Estimates, from a fitted model

For each compound: ML-estimated hardness [GPa]; ML-estimated mean atomic volume [Å³]
Gd5B6 | 6.9, 16.45
NaAsH2O4 | 1.61, 11.74
Ga0.96Yb0.04BO3 | 13.0, 8.73
LiGd6InSi7O25 | 8.4, 12.65
CsH3C2S3 | 1.06, 19.27
HfZrMoC3 | 21.1, 11.83
Gd2C3Ga5 | 5.7, 15.39
Ru0.8Au0.2 | 3.39, 14.28
VGeSe3 | 2.86, 22.0
Ta10.72Ni2.28 | 7.9, 16.81
SmSiRh3 | 5.3, 15.95
Y3AgSiSe7 | 3.98, 23.3
Fe5SiLa2 (I4/mcm) | 6.1, 17.48
EuGa6 | 3.51, 20.7
Pt0.36Re0.64 | 7.0, 14.63
V2PtC | 7.9, 11.76
Hf2GeC | 4.89, 15.50
Cu0.53Au0.47 | 1.91, 14.35
NdRe6 | 8.3, 16.88
Cs3GeH5 (P4/mbm, tetragonal) | 1.52, 23.5
Fe0.768Ge0.1152Ni0.0768Nb0.04 (Im-3m, cubic) | 6.5, 12.41
Hf0.9Zr0.1O2 (P21/c, monoclinic) | 10.7, 11.54
FeP3 | 11.2, 13.95
Cs2SiBr6 | 0.80, 34.7